# Approximate values from a learned model for real and hypothetical materials

When single-layer molybdenum diselenide supported on titanium disulfide is calculated with ML-r2SCAN+rVV10, the energy per unit area to separate the interface into unrelaxed slabs is 0.31 J m⁻².

When single-layer molybdenum ditelluride supported on 1T-TaS2 is calculated with ML-r2SCAN+rVV10, the energy per unit area to separate the interface into unrelaxed slabs is 0.34 J m⁻².

When single-layer WSSe (Se side down) supported on thallium(0001) is calculated with ML-r2SCAN+rVV10, the energy per unit area to separate the interface into unrelaxed slabs is 0.41 J m⁻².

When single-layer MoSSe (S side down) supported on tin(100) is calculated with ML-r2SCAN+rVV10, the energy per unit area to separate the interface into unrelaxed slabs is 0.44 J m⁻².

When single-layer gallium(II) sulfide supported on zirconium carbide (100) is calculated with ML-r2SCAN+rVV10, the energy per unit area to separate the interface into unrelaxed slabs is 0.50 J m⁻².

When single-layer gallium(II) sulfide supported on tin(100) is calculated with ML-r2SCAN+rVV10, the energy per unit area to separate the interface into unrelaxed slabs is 0.30 J m⁻².

When single-layer titanium trisulfide supported on copper(110) is calculated with ML-r2SCAN+rVV10, the energy per unit area to separate the interface into unrelaxed slabs is 1.51 J m⁻².

When single-layer tin diselenide supported on nickel ditelluride is calculated with ML-r2SCAN+rVV10, the energy per unit area to separate the interface into unrelaxed slabs is 0.32 J m⁻².

When monolayer MoSi2N4 on Pt3Sn(111) is calculated with ML-r2SCAN+rVV10, the energy per unit area to separate the interface into unrelaxed slabs is 0.47 J m⁻².

We ran ML-r2SCAN+rVV10 on single-layer palladium diselenide supported on titanium disulfide and found that its energy per unit area to separate the interface into unrelaxed slabs is 0.28 J m⁻².

When monolayer MoSe2 on PdBi2 is calculated with ML-r2SCAN+rVV10, the energy per unit area to separate the interface into unrelaxed slabs is 0.36 J m⁻².

When single-layer germanium monosulfide supported on antimony(01-12) is calculated with ML-r2SCAN+rVV10, the energy per unit area to separate the interface into unrelaxed slabs is 0.40 J m⁻².

When single-layer bismuth selenide supported on palladium(111) is calculated with ML-r2SCAN+rVV10, the energy per unit area to separate the interface into unrelaxed slabs is 1.56 J m⁻².

We ran ML-r2SCAN+rVV10 on single-layer gallium selenide supported on titanium ditelluride and found that its energy per unit area to separate the interface into unrelaxed slabs is 0.25 J m⁻².

We ran ML-r2SCAN+rVV10 on monolayer WSe2 on Mo(111) and found that its energy per unit area to separate the interface into unrelaxed slabs is 1.30 J m⁻².

We ran ML-r2SCAN+rVV10 on monolayer GaTe on CoSi2(111) and found that its energy per unit area to separate the interface into unrelaxed slabs is 0.33 J m⁻².